Surrogate-model predictions

ML-predicted HSE06 predicts that Fe at a Hf site paired with the Hf vacancy in polar orthorhombic HfO2 (remark: shallow levels aren't counted) has a 0/-1 charge-state transition energy above the VBM of 1.39 eV.